Values estimated by a neural network for materials that may not exist (not simulated directly)

Compound & Space group & Theory & Distance to the next valence band of its spin [eV] \\
\hline
cobalt orthoborate (Co$_{3}$(BO$_{3}$)$_{2}$) & Pnnm & ML-r²SCAN+U+rVV10 & 0.006 \\